Surrogate-model predictions for known or invented materials (not first-principles results):

We ran ML-DFT (r2SCAN) on Zn16Ti7GeO32 (C2/m) and found that its elastic constant C44 is 59.0 GPa. When monoclinic Cs2BaNb2O7 (C2/m) is calculated with ML-hybrid DFT (HSE06), the estimated min. direct gap is 3.72 eV. We ran ML-r2SCAN+rVV10 on Sr3Te2S (P63/m) and found that its isochoric specific heat capacity (298 K) is 0.263 J/(g K). When orthorhombic HfPd (Cmcm) is calculated with ML-DFT (r2SCAN), the α_s (opaque sample) is 42.5 %.